compound, space group, theory, absorption of a small sphere in water (700 to 1350 nm) [μm²/μm³]
Mo3Ni2N, P4132, ML-r2SCAN, 2.67
Th2MgB10, No. 55, ML-r2SCAN, 8.8
Nb4GaC3, No. 194, ML-r2SCAN, 3.24
AuRhSi, No. 129, ML-r2SCAN, 4.15
Sc4Pd2InGa, No. 166, ML-r2SCAN, 12.0
Ca4Sc16Ga2TeO15, R3m, ML-r2SCAN, 8.8
YAg2, Imma, ML-r2SCAN, 4.40
Ta2AlB2, No. 127, ML-r2SCAN, 5.43
Hf9In3Fe8Ag4, No. 123, ML-r2SCAN, 5.03
Sr2Pt4GaAl3, No. 115, ML-r2SCAN, 4.46
Mn2Cu3Ga, No. 10, ML-r2SCAN, 4.80
Ca13Ge6N8, I4/mmm, ML-r2SCAN, 6.13